Output of a DFT surrogate for possibly hypothetical materials (not simulated directly):

* tetragonal Al2WO6 (P4_2/mnm): ML-r2SCAN+U+rVV10 Young's modulus 368 GPa
* rhombohedral Pb(SO4)2 (R3): ML-r2SCAN with spin–orbit coupling spin-splitting energy ΔE (VB) 6.69 meV
* NaSc2Te4 (P6/mmm): ML-r²SCAN spectral reflectance R(λ) at 633 nm 27.1 %
* TaAl5C6 (C2/m): ML-r²SCAN electronic density of states at the Fermi level N(EF) 0.220 per eV per atom
* hexagonal AcHTe (P6_3/mmc): ML-r²SCAN phonon free energy at 298 K 8 meV atom⁻¹
* PdInSn (Fmmm): ML-r²SCAN hyperbolic bandwidth 0.000 eV
* Pb4Hf3MnO12 (Cm): ML-r²SCAN electron polaron mass 0.85 m0
* SrBiVO5 (P21/c): ML-r2SCAN with spin–orbit coupling r2SCAN+SOC band gap 3.42 eV
* tetragonal Cr6VC (I4mm): ML-r²SCAN magnitude of the spin polarization at the Fermi level 1.0 %
* CaP2O6 (P212121): ML-r²SCAN unsigned hydrostatic piezo coefficient dh 0.01 pC/N
* tetragonal CaRh7Si2 (I4/mmm): ML-r²SCAN volume 14.9 A^3/atom
* tetragonal InCoPd4 (I4/mcm): ML-r²SCAN ε2 at 0.5 eV excluding the intraband (Drude) term 73